Estimates for ideal, clean interfaces

Na(110) with a Ni₂Si(100) overlayer | ML-predicted r²SCAN+rVV10 | work of separation 1.73 J/m²